Approximate values from a learned model (not calculations):

| crystal | symmetry | case | functional | remark | result |
|---|---|---|---|---|---|
| ErH₂ deposited on SiGe(001) | - | - | ML-r²SCAN | - | interface energy 0.40 J/m² |
| bismuth tellurium iodide | Pnma | for T = 300 K | ML-r²SCAN+rVV10 | - | isotopically pure lattice thermal conductivity 0.90 W/(m K) |
| AcNiO₃ | R-3c | (10-14) facet | ML-r²SCAN | - | adsorption energy of NH3 by r2SCAN -1.16 eV |
| MgB₄SiN₆ | P2₁ | (001) facet | ML-r²SCAN | - | ionization energy 5.38 eV |
| Zr₂Ag deposited on Ga₂AsSb(001) | - | - | ML-r²SCAN | - | interface energy -0.90 J/m² |
| K3TbNd2Mo6O24 | C2/m | - | ML-r²SCAN, with HSE06's ε∞ | - | static permittivity 9.7 |
| Mn₂CrTe₃ | Ibam | - | ML-r²SCAN+rVV10 | - | shear modulus 11.4 GPa |
| KHgAlSe₃ | P2₁/c | (011) facet | ML-r²SCAN | - | ionization energy 5.15 eV |
| MnV₃O₈ | P1 | - | ML-r²SCAN+U | without LO-TO splitting | top optical phonon 913 cm-1 |
| Pb₆As₃SeS₂ | C2/m | - | ML-r²SCAN | - | shear modulus 26.7 GPa |
| hexagonal ZrNi₃(0001) with a hexagonal NbB₂(0001) overlayer | - | - | ML-r²SCAN+rVV10 | this method failed a lab check | work of separation 5.21 J/m² |
| interface of GaSb with GaAs₁₋ₓSbₓ (x = 0.625) grown on InP(001) | - | - | ML-HSE06 + spin-orbit coupling | this method failed a lab check | hole barrier from the first layer into the second 0.33 eV |
| Sr₄TeMoO₁₀ | Pba2 | - | ML-r²SCAN | - | electronic permittivity 3.54 |
| SbMo₃O₆ | P-62m | (20-21) facet | ML-r²SCAN | - | work function 4.53 eV |
| Sr₃AlN₃ | P2₁/c | (100) facet | an ML model of the study of adsorption in HSE06+D4 (starting from r²SCAN+rVV10's structures) | - | adsorption energy of O by HSE06+D4 0.21 eV |
| cesium magnesium triiodide | P6₃/mmc | - | ML-r²SCAN and r²SCAN+rVV10 | - | static permittivity 8.0 |